ML estimates for materials that may not exist (not simulated directly)

When monoclinic Pd5O2 (201) (#15) is calculated with ML-RPBE, the DFT (RPBE) adsorption energy for H* is -0.54 eV.
We ran an ML model of the study of adsorption in HSE06+D4 (starting from r²SCAN's structures) on hexagonal Sr2Sn3O8 (10-12) (#186) and found that its adsorption energy of fluorine from HSE06 with the D4 dispersion correction is 0.50 eV.
We ran ML-RPBE on orthorhombic MnPd5Pt6 (001) (#71) and found that its E_ads of OH (RPBE) is 0.62 eV.
We ran ML-BEEF-vdW, on RPBE's structures on orthorhombic Mg3CBi (110) (#65) and found that its O adsorption energy (BEEF-vdW) is -1.39 eV.
When orthorhombic MnMo5Al6 (132) (#65) is calculated with ML-r2SCAN, the O adsorption energy (r2SCAN) is -1.54 eV.
When the (10-10) surface of Ag (P63/mmc) is calculated with ML-r2SCAN, the S adsorption energy (r2SCAN) is -0.74 eV.
We ran an ML model of the study of adsorption in HSE06+D4 (starting from r²SCAN's structures) on monoclinic ordered HgAs1.5P0.5 (010) (#7) and found that its adsorption energy of oxygen from HSE06 with the D4 dispersion correction is 1.11 eV.
We ran ML-RPBE on cubic Cu8H7 (111) (#225) and found that its DFT (RPBE) adsorption energy for H* is 0.07 eV.
We ran ML-r2SCAN on orthorhombic Nd2Zn2PdPt (100) (#59) and found that its H adsorption energy (r2SCAN) is -0.59 eV.
We ran ML-RPBE on the (001) surface of Co2InSb (Pmmn) and found that its DFT (RPBE) adsorption energy for H* is -0.45 eV.
When rhombohedral Mg2Rh3Si (0001) (#166) is calculated with ML-BEEF-vdW, on RPBE's structures, the adsorption energy ΔE_ads of OH calculated with the BEEF-vdW functional is -0.69 eV.
We ran an ML model of the study of adsorption in HSE06 (starting from r²SCAN's structures) on monoclinic CuNi4Rh2Te12 (40-1) (#12) and found that its adsorption energy E_ads of CO calculated with the HSE06 hybrid functional is -0.81 eV.
We ran ML-RPBE on cubic ordered In0.9375Ga0.0625N (110) (#217) and found that its E_ads of OH (RPBE) is 0.31 eV.
When orthorhombic Sc5ZrGa6 (132) (#65) is calculated with ML-RPBE, the E_ads of CO (RPBE) is -1.66 eV.
When the (10-10) surface of Pu5Pt3 (P63/mcm) is calculated with ML-RPBE, the DFT (RPBE) adsorption energy for H* is -0.53 eV.
We ran ML-RPBE on hexagonal HoMgIn (10-11) (#189) and found that its E_ads of OH (RPBE) is -2.23 eV.
We ran ML-RPBE on tetragonal ordered Mg0.5Zn0.5Se (112) (#115) and found that its E_ads of H2O (RPBE) is -0.74 eV.
We ran ML-RPBE on tetragonal Sc7TiAl3VGa12 (101) (#123) and found that its DFT (RPBE) adsorption energy for N* is -1.30 eV.
We ran ML-RPBE on the (0001) facet of rhombohedral zirconium monofluoride (ZrF) (#166) and found that its E_ads of OH (RPBE) is -0.10 eV.
When monoclinic BaNi3Si2 (11-3) (#12) is calculated with ML-RPBE, the DFT (RPBE) adsorption energy for Cl* is -1.93 eV.
We ran ML-RPBE on tetragonal TaMn2Al10Zn18Ga5 (101) (#123) and found that its DFT (RPBE) adsorption energy for N* is -0.70 eV.
We ran an ML model of the study of adsorption in HSE06 (starting from r²SCAN's structures) on monoclinic MgTa5N6 (131) (#12) and found that its DFT-HSE06 adsorption energy of atomic sulfur is -1.94 eV.
We ran an ML model of the study of adsorption in HSE06+D4 (starting from r²SCAN's structures) on orthorhombic HfNbV (112) (#74) and found that its energy of adsorption of CH3 from the D4-corrected HSE06 hybrid functional is -0.58 eV.
We ran ML-RPBE on rhombohedral Cs2Pd2Au (0001) (#166) and found that its DFT (RPBE) adsorption energy for H* is 0.03 eV.